# A fitted model's guesses for known or invented materials (not simulated directly)

Q: What does ML-r2SCAN+rVV10 give for a neutral Sb vacancy in NpSbTe (P4/nmm, No. 129) (at the Sb-rich extreme)?
A: The formation energy is 1.46 eV.

Q: What does ML-DFT-r2SCAN give for a neutral Cd vacancy in Pb₂CdPtO₆ (Cmmm, No. 65) (at the Cd-rich extreme)?
A: The formation energy is 3.76 eV.

Q: What does ML-DFT-r2SCAN give for a neutral N vacancy in Mo₆Cu₃ZnN₂ (C2, No. 5) (at the N-rich extreme)?
A: The formation energy is 1.79 eV.

Task: estimate the ML-DFT-r2SCAN result for a neutral N vacancy in Mg₄SnN₄ (Fd-3, No. 203) (at the N-rich extreme).
Answer: formation energy 1.79 eV

Q: What does ML-DFT-r2SCAN give for a neutral Pt vacancy in Pt₇Hf (Fm-3m, No. 225) (at the Pt-rich extreme)?
A: The formation energy is 0.68 eV.

Q: What does ML-DFT-r2SCAN give for a neutral Zn vacancy in Zn₂ZrTiO₆ (Cm, No. 8) (at the Zn-rich extreme)?
A: The formation energy is 5.83 eV.

Task: estimate the ML-DFT-r2SCAN result for a neutral Te vacancy in NdAl₂GaTeO₉ (P312, No. 149) (at the Te-rich extreme).
Answer: formation energy 11.19 eV

Q: What does ML-r2SCAN+U give for a neutral In vacancy in BaInCrF₆ (P3m1, No. 156) (at the In-rich extreme)?
A: The formation energy is 1.26 eV.

Q: What does ML-DFT-r2SCAN give for a neutral O vacancy in Ca₂NiYPO₃ (P4/nmm, No. 129) (at the O-rich extreme)?
A: The formation energy is 6.08 eV.

Q: What does ML-DFT-r2SCAN give for a neutral Au vacancy in Al₂In₅Au₃ (C2/m, No. 12) (at the Au-rich extreme)?
A: The formation energy is 1.19 eV.

Task: estimate the ML-r2SCAN+U result for a neutral O vacancy in Ba₄SrFe₅O₁₅ (P4/mmm, No. 123) (at the O-rich extreme).
Answer: formation energy 0.29 eV

Task: estimate the ML-DFT-r2SCAN result for a neutral Al vacancy in Ta₂Al₃ (P4₁32, No. 213) (at the Al-rich extreme).
Answer: formation energy 1.81 eV